Estimates, from a fitted model

# ML-estimated energy gap [eV]; ML-estimated volume per atom [Å³]; ML-estimated bulk modulus K [GPa]; ML-estimated heat of formation [eV/atom]
Yb4GeO8 is 4.2 12.71 161 -3.39
K3Na0.96Cr0.04Sn3Se8 is 2.1 30.8 16.5 -0.86
La3SnSe3I5 is 2.1 34.3 30.5 -1.67
K2RuBr2Cl4 is 1.6 27.6 15.3 -1.37
Cs3Ta9(TeO8)4 is 3.7 15.44 88 -2.52
Bi1.49Cl9Cs3Sb0.51 is 2.9 33.4 14.3 -1.61
I20H6F12O2S2 is 1.9 27.1 10.5 -0.71
In4SnGeTe2Se7 is 1.4 29.8 28.3 -0.50